Estimated by a model fitted to DFT

crystal	case	method	binding energy (positive if they attract) (Re_Hf(+3) + S_O(0) → Re_Hf–S_O(+3)) [eV]
monoclinic hafnium oxide	(Re_Hf + S_O) complex	estimated HSE06	0.61